Surrogate-model predictions

formula  system  theory  equilibrium binding energy at the valence band's top [eV]
α-Al2O3  interstitial Cu next to interstitial Cu  estimated HSE06  -2.34